Estimated by a model fitted to DFT

ML-r2SCAN+rVV10 gives NiAs (10-10) deposited on hexagonal MoTe₂ (0001) (remark: this method failed a lab check: work of separation) a separation work of 0.4 J/m2.
ML-r2SCAN+rVV10 gives Fd-3m LaNi2(111) on P42/mnm GeO2(101) (remark: this method failed a lab check: work of separation) a separation work of 2.7 J/m2.
ML-r2SCAN+rVV10 gives Pm-3m SmRh(100) on Ia-3 AgSbF6(100) (remark: this method failed a lab check: work of separation) a separation work of 4.8 J/m2.
ML-r2SCAN+rVV10 predicts that Cr₃Si (110) deposited on Gd₂Sn₂O₇ (110) (remark: this method failed a lab check: work of separation) has a separation work of 2.5 J/m2.
ML-r2SCAN+rVV10 predicts that Ce (111) on BaWO₄ (001) (remark: this method failed a lab check: a work of adhesion's change between two substrates) has an ideal work of separation (W_sep) of 1.2 J/m2.
ML-r2SCAN+rVV10 gives F-43m GaAs(110) on P3121 BiPO4(10-10) a separation work of 0.3 J/m2.
ML-r2SCAN+rVV10 predicts that BaAg₅ (11-21) deposited on Ta₅Ge₃ (101) has a separation work of 2.6 J/m2.
ML-r2SCAN+rVV10 gives CoGe (001) deposited on Ba₂Nb₅O₉ (001) a separation work of 2 J/m2.
ML-r2SCAN+rVV10 predicts that CsPbCl₃ (100) deposited on SrO (100) has a separation work of 0.6 J/m2.
ML-r2SCAN+rVV10 predicts that WN (10-12) deposited on ZnO (11-20) (remark: this method failed a lab check: work of separation) has a separation work of 2.7 J/m2.
ML-r2SCAN+rVV10 predicts that SmRh (110) deposited on Mo₅Si₃ (110) has a separation work of 3.5 J/m2.
ML-r2SCAN+rVV10 gives Nb (110) deposited on Li₃Sb (111) (remark: this method failed a lab check: work of separation) a separation work of 1.2 J/m2.
ML-r2SCAN+rVV10 predicts that TaP (101) deposited on GeAsSe (001) (remark: this method failed a lab check: work of separation) has a separation work of 1.2 J/m2.
ML-r2SCAN+rVV10 predicts that Ti₃Se₄ (10-10) deposited on TaTe₄ (100) has a separation work of 0.9 J/m2.
ML-r2SCAN+rVV10 predicts that LaSeF (10-10) deposited on Ba₂SnO₄ (001) has a separation work of 0.8 J/m2.
ML-r2SCAN+rVV10 predicts that body-centered cubic W (100) deposited on MgAu (110) has a separation work of 3.1 J/m2.
ML-r2SCAN+rVV10 predicts that Be (0001) on LiCl (001) (remark: this method failed a lab check: a work of adhesion's change between two substrates) has an ideal work of separation (W_sep) of 0.3 J/m2.
ML-r2SCAN+rVV10 gives ScPt (110) deposited on NdSb (100) a separation work of 1.5 J/m2.
ML-r2SCAN+rVV10 predicts that I4/mmm Mn2Au(001) on R-3m PtCoO2(0001) has a separation work of 5.4 J/m2.
ML-r2SCAN+rVV10 predicts that Lu (0001) deposited on RuAl₂ (101) (remark: this method failed a lab check: work of separation) has a separation work of 3.3 J/m2.
ML-r2SCAN+rVV10 predicts that ZrS₂ (0001) deposited on GeSb₂Te₄ (0001) has a separation work of 0.3 J/m2.
ML-r2SCAN+rVV10 gives FeSn (0001) deposited on HfB₁₂ (111) a separation work of 5.1 J/m2.
ML-r2SCAN+rVV10 gives Im-3m Ta(110) on Pnma LaAsTe(001) (remark: this method failed a lab check: work of separation) a separation work of 1.8 J/m2.
ML-r2SCAN+rVV10 predicts that ScAuSn (110) deposited on Cu₃NbSe₄ (110) has a separation work of 1.2 J/m2.